Estimated by a model fitted to DFT

| Compound | Theory | Remark | Work of separation [J/m²] |
|---|---|---|---|
| L21 Co₂MnSn(100) on an orthorhombic Cu₂SnTe₃(010) substrate | ML-r2SCAN+rVV10 | - | 2.3 |
| cubic CoAl(110) on a fluorite-type PrH₂(111) substrate | ML-r2SCAN+rVV10 | - | 1.95 |
| kagome CoSn(202̄1) on a hexagonal Ti₂InN(0001) substrate | ML-r2SCAN+rVV10 | - | 3.99 |
| R-3m Ba2NF(0001) on F-43m AlAs(111)A | ML-r2SCAN+rVV10 | - | 1.27 |
| tetragonal CoSn₂(110) on a SnSe(100) (Pnma) substrate | ML-r2SCAN+rVV10 | this method failed a lab check: work of separation | 0.76 |
| fcc Co(110) on a cubic Laves phase ScNi₂(100) substrate | ML-r2SCAN+rVV10 | - | 4.17 |
| hexagonal PtSb(101̄0) on a tetragonal BiOI(001) substrate | ML-r2SCAN+rVV10 | this method failed a lab check: work of separation | 0.26 |
| tetragonal CuAu(110) on an orthorhombic IrGe(001) substrate | ML-r2SCAN+rVV10 | - | 2.5 |
| orthorhombic GeSe(100) on a monoclinic BiO₂(111) substrate | ML-r2SCAN+rVV10 | - | 1.3 |
| orthorhombic VB(001) on a hexagonal YGa₂(112̄0) substrate | ML-r2SCAN+rVV10 | - | 3 |
| orthorhombic P(010) on a rhombohedral CdCN₂(011̄2) substrate | ML-r2SCAN+rVV10 | - | 0.38 |
| P63/mmc MgMoN2(0001) on I-42m NiSi3P4(102) | ML-r2SCAN+rVV10 | - | 1.83 |
| Ta-terminated ε-TaN-type TaN(0001)–Ga(010) interface | ML-r2SCAN+rVV10 | this method has passed no lab check, and failed one on pairs that react | 4.15 |
| hexagonal K₃As(0001) on a SiO₂(101) (I4̄2d) substrate | ML-r2SCAN+rVV10 | - | 1.39 |
| TiSi2-type RuAl₂(001) on an α-BaCu₂S₂(001) substrate | ML-r2SCAN+rVV10 | - | 2.24 |
| tetragonal NbP(001) on an orthorhombic MgGeN₂(100) substrate | ML-r2SCAN+rVV10 | this method failed a lab check: work of separation | 3.03 |
| CsCl-type NdZn(111) on a hexagonal Co(101̄1) substrate | ML-r2SCAN+rVV10 | - | 3.15 |
| rutile RuO₂(110) on a hexagonal TaSi₂(0001) substrate | ML-r2SCAN+rVV10 | - | 3.06 |
| Fm-3m Ag(110) on Fm-3m Pt(100) | ML-r2SCAN+rVV10 | - | 3.33 |
| MAX-phase Zr₂InN(0001) on a rhombohedral Ba₂NF(0001) substrate | ML-r2SCAN+rVV10 | this method failed a lab check: work of separation | 1.34 |
| trigonal ZrTe₂(0001) on a proustite Ag₃AsS₃(112̄0) substrate | ML-r2SCAN+rVV10 | this method failed a lab check: work of separation | 0.35 |
| tetragonal HfH₂(112) on a trigonal La₂O₃(0001) substrate | ML-r2SCAN+rVV10 | this method failed a lab check: work of separation | 1.74 |
| Ca(111) on HfO2(100) (polar orthorhombic hafnia structure) | ML-r2SCAN+rVV10 | this method failed a lab check: a work of adhesion's change between two substrates | 1.67 |
| α-Ga(111) on a hexagonal V₂AlC(101̄0) substrate | ML-r2SCAN+rVV10 | - | 2.16 |